{"compound": "Al4Ga4Ir3Rh3", "space_group": "P-62m", "method": "ML-DFT (r2SCAN)", "bulk modulus [GPa]": 184}
{"compound": "TlPt2Se3", "space_group": "P-3m1", "system": "N incorporated on the Se sublattice (NSe)", "method": "ML-r²SCAN with HSE06 band edges", "remark": "further charges may be stable", "transition level above valence band (0/-1) [eV]": 0.62}
{"compound": "Hf2TiSe6", "space_group": "C2/m", "method": "ML-r²SCAN and r²SCAN+rVV10", "electronic permittivity": 12.5}
{"compound": "GeO2(101) (rutile structure) with a Sr(001) overlayer", "method": "ML-r²SCAN+rVV10", "remark": "this method failed a lab check", "work of separation [J/m²]": 2.91}
{"compound": "crystalline Mo3AlC4 on top of amorphous Al2O3, with 4.5 O/nm² at the interface", "method": "ML-DFT (r2SCAN)", "remark": "a learned potential made the glass; this method failed a lab check", "effective work function [eV]": 4.30}
{"compound": "In0.125Al0.1875Ga0.6875Sb/Al0.6875Ga0.3125As0.3125Sb0.6875 interface, coherently strained to (001)-oriented InP", "method": "ML-HSE06 + spin-orbit coupling", "remark": "this method failed a lab check", "hole barrier from the first layer into the second [eV]": 0.55}
{"compound": "Mg8In3Ga2", "space_group": "Cmmm", "method": "ML-DFT (r2SCAN)", "plasma frequency [eV]": 4.51}
{"compound": "RaSiSe3", "space_group": "Pnma", "system": "neutral vacancy on the Se sublattice (VSe), Se-rich growth conditions", "method": "ML-r²SCAN+rVV10", "formation energy [eV]": 2.07}